Approximate values: calculated results with some random noise added.

Entry for the Ga-on-Ge substitutional defect in the amorphous Ti0.50(Si,Ge)0.50 overlayer on Si0.5Ge0.5 (contact sample 3, site 13, neighbouring atoms: 8 Ti and 1 Si): approximate HSE06 (VASP, unrelaxed, k points: 2) segregation energy from the bulk = about -0.2 eV.
Approximate r2SCAN (VASP, relaxed, spin orbit: False) segregation energy from the bulk for substitutional Sn on Si site 2 (4 Si neighbors) in layer 4 of the a-Ti0.33(Si,Ge)0.67/Si0.5Ge0.5 contact (sample 3): about 0.19 eV.
Entry for As_Si at the a-Ti0.33Si0.67/Si contact (plane 3, site 1, 4 Si neighbours, sample 3): approximate r2SCAN (VASP, relaxed) segregation energy from the bulk = -0.51 eV.
The entry for Sb for Si in plane 2 (site 1, with 4 Si as neighbours) at a contact of amorphous Mo0.33Si0.67 on Si, sample 4 records the approximate r2SCAN (VASP, relaxed, cells: 2, spin orbit: False) segregation energy from the bulk as about -0.51 eV.
For P_Si at the a-Ti0.50Si0.50/Si contact (plane 4, site 4, 4 Si neighbours, sample 14), the segregation energy from the bulk at the approximate HSE06 with spin–orbit coupling level of theory is about -0.29 eV.
Approximate HSE06 with spin–orbit coupling | sample 3 of the Si/amorphous Mo0.33Si0.67 junction with Si replaced by In at site 1 of the film (neighbour shell of 2 Mo and 2 Si) | segregation energy from the bulk | about -2.35 eV
Property: segregation energy from the bulk; system: wide sample 9 of the Si/amorphous Ti0.50Si0.50 interface with Sb in place of Si at site 2 of layer 1 (surrounded by 1 Ti and 4 Si); approximate r2SCAN (VASP, unrelaxed, k points: 3, spin orbit: False) value: about -0.72 eV.
Approximate HSE06 with spin–orbit coupling segregation energy from the bulk for As_Si at the a-Ti0.50Si0.50/Si contact (plane 4, site 1, 4 Si neighbours, sample 14): about -0.46 eV.
Method: approximate r2SCAN (VASP, relaxed, k points: 4); property: segregation energy from the bulk; structure: C at void site 1 (no neighbors) in the film of an a-Ti0.33Si0.67/Si contact (sample 4); value: about -0.02 eV.
For B_Ge at the a-Ti0.50Ge0.50/Ge contact (plane 2, site 2, 4 Ge neighbours, sample 1), we find the approximate HSE06 with spin–orbit coupling segregation energy from the bulk to be about 0.02 eV.
The approximate r2SCAN (VASP, relaxed) functional places the segregation energy from the bulk for a substitutional indium impurity at the amorphous-Ti0.50Si0.50-on-Si contact (sample 9, atomic plane 1, Si site 2, first shell of 5 Ti and 2 Si) at -0.6 eV.
